# Properties predicted by machine learning for materials that may not exist (not first-principles results)

[ML-r²SCAN] Ra₂LiInRh₃O₉ (space group R3m, #160): high-frequency edge of the phonon DOS = 655 cm⁻¹
[ML-r²SCAN] ZnHfF6 (space group P-31c): high-frequency edge of the phonon DOS = 640 cm⁻¹
[ML-r²SCAN] Sr3Li6At8F16 (space group P42/m): high-frequency edge of the phonon DOS = 555 cm⁻¹
[ML-r²SCAN+rVV10] ReNF₄ (space group I4, #79): high-frequency edge of the phonon DOS = 1246 cm⁻¹
[ML-r²SCAN] SrBaHf₂F₂O₁₀ (space group P2₁, #4): high-frequency edge of the phonon DOS = 1045 cm⁻¹
[ML-r²SCAN+U] Sr₂YVO₆ (space group I4/m, #87): high-frequency edge of the phonon DOS = 796 cm⁻¹
[ML-r²SCAN] BaB₂C₂ (space group Cmce, #64): high-frequency edge of the phonon DOS = 1282 cm⁻¹
[ML-r²SCAN] Ag₃LiS₂ (space group I4₁/a, #88): high-frequency edge of the phonon DOS = 382 cm⁻¹
[ML-r²SCAN+U] ScPbMoO₆ (space group P4₂nm, #102): high-frequency edge of the phonon DOS = 761 cm⁻¹
[ML-r²SCAN] La₇Ga₃ (space group P6₃mc, #186): high-frequency edge of the phonon DOS = 147 cm⁻¹
[ML-r²SCAN+rVV10] tetragonal NaAlH₄: high-frequency edge of the phonon DOS = 1921 cm⁻¹
[ML-r²SCAN+rVV10] Ba₄Ca₂Zn₃As₆ (space group P1, #1): high-frequency edge of the phonon DOS = 239 cm⁻¹
[ML-r²SCAN] Dy₃AlO₆ (space group Cmc2₁, #36): high-frequency edge of the phonon DOS = 792 cm⁻¹
[ML-r²SCAN] La₂Zr₂O₅Se₂ (space group C2/c, #15): high-frequency edge of the phonon DOS = 854 cm⁻¹
[ML-r²SCAN] Mg2ZnWN4 (space group I-42m): high-frequency edge of the phonon DOS = 897 cm⁻¹
[ML-r²SCAN] Cr₄Ni₂O (space group P4/mmm, #123): high-frequency edge of the phonon DOS = 532 cm⁻¹
[ML-r²SCAN+rVV10] Y₂Be₂O₅ (space group C2/c, #15): high-frequency edge of the phonon DOS = 972 cm⁻¹
[ML-r²SCAN] Y₂SrS₄ (space group Fd3̄m, #227): high-frequency edge of the phonon DOS = 338 cm⁻¹
[ML-r²SCAN] SrY₂O₄ (space group Cmcm, #63): high-frequency edge of the phonon DOS = 621 cm⁻¹
[ML-r²SCAN] CsRbCl₂F₂ (space group I4mm, #107): high-frequency edge of the phonon DOS = 407 cm⁻¹
[ML-r²SCAN] NaSi₃LaO₈ (space group P1̄, #2): high-frequency edge of the phonon DOS = 1191 cm⁻¹
[ML-r²SCAN] RbMgSiAgO₄ (space group C2, #5): high-frequency edge of the phonon DOS = 1017 cm⁻¹
[ML-r²SCAN] GeMo₂N (space group P6₃/mcm, #193): high-frequency edge of the phonon DOS = 584 cm⁻¹
[ML-r²SCAN] Li₄GaRhO₈ (space group Cmmm, #65): high-frequency edge of the phonon DOS = 765 cm⁻¹